Machine-learning estimates for materials that may not exist (not first-principles results):

Within ML-r²SCAN, a (101)-oriented Tl₂SeI₄ surface in No. 139 is found to have an ionization energy of 5.8 eV.
Within ML-r²SCAN, a (113)-oriented BaLa₂Ni₂ThO₈ surface in No. 125 is found to have an ionization energy of 4.4 eV.